Values estimated by a neural network for materials that may not exist.

ML-r2SCAN+U predicts that DyO₃W in Pnma has a highest phonon frequency ω_max of 687 1/cm.
ML-r2SCAN predicts that As₂BiCu₃MgO₉ in P1̄ has a phonon contribution to the Helmholtz free energy (T = 100 K) of 61 meV atom⁻¹.
ML-r2SCAN gives Zr2Ga2FeP2Ru2 in Cm an optical reflectivity R at 550 nm of 50 %.
ML-r2SCAN gives BaPt2O3 in I41/amd (at 300 K) a lattice thermal diffusivity of 1.5 mm²/s.
ML-r2SCAN predicts that Cu₄In₂LaSc in Pmm2 has a second-order elastic constant C12 of 62 GPa.
ML-r2SCAN and HSE06 gives O₆SbWY in Pmm2 an integrated intensity of the strongest infrared absorption band of 1689 km/mol.
ML-r2SCAN+rVV10 predicts that Si12H14BiI5N2 in P21/c has an estimated minimum direct band gap with spin-orbit coupling of 1.6 eV.
ML-r2SCAN+rVV10 predicts that Ba9La2S12 in C2/m has a zero-point energy of 26 meV atom⁻¹.